Surrogate-model predictions

## C (Fd-3m), N on C's site next to interstitial O
ML-estimated HSE06 results
binding energy of the neutral pair: 2.02 eV

## wurtzite ZnO, Zn interstitial with an interstitial Ni atom as its nearest neighbour
ML-predicted HSE06 results
binding energy (positive if they attract) (Ni_i(0) + Zn_i(+2) + e⁻ → Ni_i–Zn_i(+1)): 0.47 eV